# Machine-learning estimates for possibly hypothetical materials

According to ML-r²SCAN, PtGe/diamond(110) has a γ_int of 4.23 J m⁻².
At the ML-r²SCAN level, LaCo₅/BAs(001) shows a γ_int of 0.09 J m⁻².
At the ML-r²SCAN level, Ti₂Ga₃/CdSe(0001̄) shows a γ_int of 0.34 J m⁻².
At the ML-r²SCAN level, ScB2 on Ge(001) shows a γ_int of 1.23 J m⁻².